Surrogate-model predictions

We ran ML-estimated r²SCAN+rVV10 on Ni₂B (110)/α-W (110) and found that its work of separation (WoS) is 5.22 J/m².
We ran ML-estimated r²SCAN+rVV10 on GaAs (110)/NdRhO₃ (001) and found that its work of separation (WoS) is 1.69 J/m².
We ran ML-estimated r²SCAN+rVV10 on MgCu₂ (100)/BaSe (100) (remark: this method failed a lab check: work of separation) and found that its work of separation (WoS) is 1.17 J/m².
When Ir₄Si₅ (001)/TiTc (100) is calculated with ML-estimated r²SCAN+rVV10, the work of separation (WoS) is 5.38 J/m².